Machine-learning estimates, not calculations

| crystal | functional | remark | result |
|---|---|---|---|
| palmierite-type Ba₃V₂O₈(011̄2)/rhombohedral KLaTe₂(101̄4) | ML-predicted r2SCAN+rVV10 | - | work of separation per unit area 0.55 J/m² |
| kagome CoSn(101̄0)/hexagonal AlN(112̄0) | ML-predicted r2SCAN+rVV10 | this method failed a lab check: work of separation | work of separation per unit area 1.76 J/m² |
| I4/mcm Ta2B(001) on F-43m NbFeSb(100) | ML-predicted r2SCAN+rVV10 | this method failed a lab check: work of separation | work of separation per unit area 4.11 J/m² |
| Pmmn Cu3Al(001) on I41/a CaMoO4(112) | ML-predicted r2SCAN+rVV10 | this method failed a lab check: work of separation | work of separation per unit area 0.76 J/m² |
| P63/mmc Be(0001) on Fm-3m SnF3(100) | ML-predicted r2SCAN+rVV10 | this method failed a lab check: work of separation | work of separation per unit area 0.64 J/m² |
| tetragonal W₅Si₃(100)/tetragonal Na₂HgO₂(001) | ML-predicted r2SCAN+rVV10 | this method failed a lab check: work of separation | work of separation per unit area 2.29 J/m² |
| TaN(112̄0) [P6̄m2]/cubic Laves phase YNi₂(111) | ML-predicted r2SCAN+rVV10 | - | work of separation per unit area 3.67 J/m² |
| monoclinic As₂Se₃(010)/tetragonal CdSnP₂(110) | ML-predicted r2SCAN+rVV10 | - | work of separation per unit area 0.39 J/m² |
| P4/mmm TiAlN2(001) [rock salt (100)] on F-43m GaSb(110) | ML-predicted r2SCAN+rVV10 | this method failed a lab check: work of separation | work of separation per unit area 1.18 J/m² |
| Cr(110) on HfSi2(111) (C49 structure) | ML-predicted r2SCAN+rVV10 | this method has passed no lab check, and failed one on pairs that react | interface separation energy 4.2 J/m² |
| tetragonal SrNb₄O₆(001)/monoclinic CoGe(110) | ML-predicted r2SCAN+rVV10 | - | work of separation per unit area 1.45 J/m² |
| TiSi₂(021) [Cmcm]/rhombohedral InF₃(101̄1) | ML-predicted r2SCAN+rVV10 | this method failed a lab check: work of separation | work of separation per unit area 1.41 J/m² |
| Fm-3m PbTe(110) on F-43m Li2AgSb(110) | ML-predicted r2SCAN+rVV10 | - | work of separation per unit area 0.98 J/m² |
| Fd-3m Ti2C(100) on Fd-3m ZnRh2O4(100) | ML-predicted r2SCAN+rVV10 | this method failed a lab check: work of separation | work of separation per unit area 6.46 J/m² |
| Ba(110)/BaO(110) interface | ML-predicted r2SCAN+rVV10 | this method failed a lab check: a work of adhesion's change between two substrates | interface separation energy 0.87 J/m² |
| R-3m B13C2(0001) on P4/mmm CuAu(001) | ML-predicted r2SCAN+rVV10 | - | work of separation per unit area 3.39 J/m² |
| fluorite-type NiSi₂(111)/rhombohedral LaCuO₂(112̄0) | ML-predicted r2SCAN+rVV10 | this method failed a lab check: work of separation | work of separation per unit area 1.22 J/m² |
| PbFCl-type NdSF(001)/cubic RbBr(100) | ML-predicted r2SCAN+rVV10 | - | work of separation per unit area 0.22 J/m² |
| Na(110)/Mo₂C(110) interface | ML-predicted r2SCAN+rVV10 | this method has passed no lab check, and failed one on pairs that react | interface separation energy 1.38 J/m² |
| rutile CoF₂(100)/orthorhombic Ag₂GeS₃(100) | ML-predicted r2SCAN+rVV10 | - | work of separation per unit area 0.29 J/m² |
| Sr(111) on PtCoO2(11−20) (delafossite structure) | ML-predicted r2SCAN+rVV10 | this method has passed no lab check, and failed one on pairs that react | interface separation energy 2.77 J/m² |
| hexagonal Nb₃S₄(101̄0)/hexagonal BaNiO₃(112̄0) | ML-predicted r2SCAN+rVV10 | this method failed a lab check: work of separation | work of separation per unit area 1.3 J/m² |
| tetragonal Ta₂B(211)/tetragonal Ba₃In₂O₆(001) | ML-predicted r2SCAN+rVV10 | this method failed a lab check: work of separation | work of separation per unit area 2.04 J/m² |
| monoclinic Y₂SiO₅(111̄)/cubic PbTe(111) | ML-predicted r2SCAN+rVV10 | - | work of separation per unit area 0.66 J/m² |